Estimates for ideal, clean interfaces

According to ML-r²SCAN+rVV10, TiSi(110) with a Pt2B(0001) overlayer has a work of interfacial separation of 3.5 J/m^2. According to ML-r²SCAN+rVV10, CuBr(110) with a Sr2Nb2O7(010) overlayer has a work of interfacial separation of 0.6 J/m^2. According to ML-r²SCAN+rVV10, BiOCl(001) with a Ta2B(001) overlayer (remark: this method failed a lab check: work of separation) has a work of interfacial separation of 0.9 J/m^2. At the ML-r²SCAN+rVV10 level, KErS2(0001) with a Ti(10-11) overlayer (remark: this method failed a lab check: work of separation) shows a work of interfacial separation of 0.4 J/m^2.